Q: What does ML-r2SCAN with HSE06's shift give for amorphous Ta43Al28Si16Zr13 oxide (remark: a learned potential made the glass; this method failed a lab check)?
A: The estimated E_Tauc is 4.96 eV.

Task: estimate the ML-r2SCAN with HSE06's shift result for HfO2–Sc2O3–Ta2O5 glass (85.7 mol% HfO2, 9.1 mol% Sc2O3, 5.1 mol% Ta2O5) (remark: a learned potential made the glass; this method failed a lab check).
Answer: estimated E_Tauc 5.18 eV

Q: What does ML-r2SCAN with HSE06's shift give for SiO2-TiO2-ZnO glass (molar ratio 87:11:2) (remark: a learned potential made the glass; this method failed a lab check)?
A: The estimated E_Tauc is 5.07 eV.

Task: estimate the ML-r2SCAN with HSE06's shift result for SiO2–B2O3–K2O glass (57.1 mol% SiO2, 25 mol% B2O3, 17.9 mol% K2O) (remark: a learned potential made the glass; this method failed a lab check).
Answer: estimated E_Tauc 6.73 eV

Q: What does ML-r2SCAN with HSE06's shift give for amorphous Ta63Hf17Si11Al9 oxide (remark: a learned potential made the glass; this method failed a lab check)?
A: The estimated E_Tauc is 4.84 eV.

Q: What does ML-r2SCAN with HSE06's shift give for Al0.68Ba0.14Hf0.1P0.08O0.65N0.6 glass (remark: a learned potential made the glass; this method failed a lab check)?
A: The estimated E_Tauc is 4.06 eV.

Q: What does ML-r2SCAN with HSE06's shift give for amorphous Ge86C14 oxide (remark: a learned potential made the glass; this method failed a lab check)?
A: The estimated E_Tauc is 5.08 eV.

Q: What does ML-r2SCAN with HSE06's shift give for amorphous As13Ge24Se57Te6 (remark: a learned potential made the glass; this method failed a lab check)?
A: The estimated E_Tauc is 1.44 eV.